Rough figures, taken from calculations and perturbed at random.

Modelling a ruthenium diantimonide (101)/sodium hydride (100) stack with approximate r²SCAN+rVV10 with HSE06 band edges, one finds that the conduction offset (film less substrate) is about -1.6 eV.
The short answer is that the approximate DFT-r2SCAN segregation energy (from the interior of GaAs) for Zn incorporated on Al or Ga sites at the Al₀.₅Ga₀.₅As/GaAs(001) heterojunction interface (1.56×10¹⁴ cm⁻²) is 0.1 eV.
According to approximate DFT-HSE06, the partition energy (inside AlAs less inside GaAs) for Cd in place of Al or Ga at the interface of AlAs on GaAs(001) (1.56×10¹⁴ per cm²) equals 0.2 eV.
Result for the ruthenium/boron phosphide (001) interface (remark: this method failed a lab check: a barrier's change between two contacts on one III–V crystal; this method failed a lab check: a barrier's change between two nitrides or other such compounds on Si or Ge), approximate r²SCAN with HSE06 band edges level, hole barrier: 0.63 eV.
At the approximate r²SCAN+rVV10 with HSE06 band edges level, the valence offset (film less substrate) for an InGaP₂(100) [zincblende (110)]/scandium(III) telluride (001) stack is about -0.89 eV.
For Vac(Zn)-mediated Mg(Zn) diffusion in zinc-blende ZnS (F4̄3m, q = -2), we find the approximate DFT-HSE06 top of the highest hop in which the guest moves to be about 0.9 eV.
For reference, the approximate HSE06 with spin–orbit coupling segregation energy from the bulk for the carbon dopant replacing silicon at site 1 of atomic plane 4 (coordinated by 4 Si) at the interface between silicon and amorphous Ti₀.₅₀Si₀.₅₀, wide sample 5 is about -0.28 eV.
In approximate r²SCAN (VASP, relaxed), the shift of the electron barrier associated with the B-on-Si defect in atomic layer 5 (site 1, next to 4 Si atoms) of the Si/amorphous Ti₀.₅₀Si₀.₅₀ junction, sample 17 is 0.81 eV.
The approximate DFT-HSE06 result for the segregation energy (from the interior of In0.5Ga0.5As) of S incorporated on As or P sites at the In₀.₅Ga₀.₅As/InP(001) heterojunction interface (1.43×10¹⁴ cm⁻²) is -0.11 eV.
Applied to a tetragonal germanium dioxide (100)/magnesium heptaboride (011) stack, approximate r²SCAN+rVV10 with HSE06 band edges gives the conduction offset (film less substrate) as about -1.34 eV.
Here the segregation energy (from the interior of Si0.5Ge0.5) for Si₀.₅Ge₀.₅ on (111) Si with Bi substitution for either Ge or Si at the interface (1.95×10¹⁴ cm⁻²) (remark: the alloy is an ordered stand-in) is given by approximate DFT-HSE06 as -0.11 eV.
The approximate r²SCAN+rVV10 result for the work of separation of copper dialuminide (101)/nickel carbide (011̄2) is about 4.40 J/m².
The approximate DFT-r2SCAN data give the migration barrier (in all three dimensions) for Niᵢ migration in zinc-blende ZnSe (F4̄3m, q = 0) as about 0.51 eV.
For reference, the approximate DFT-HSE06 binding energy (positive if they attract) (between neutral defects) for the vacancy-scandium pair (VO–ScHf) in ferroelectric orthorhombic HfO₂ is about 3.37 eV.
For the metastable transition level below conduction band (0/-1) for the carbon-carbon pair (CSi–CSi) in β-Si₃N₄ (P6₃/m), the approximate DFT-HSE06 value is about 2.81 eV.
